Rough figures, taken from calculations and perturbed at random

According to approximate HSE06, the interstitial S atom [0] in θ-Al2O3 has a long-range migration barrier (along [0 1 0]) of 0.15 eV.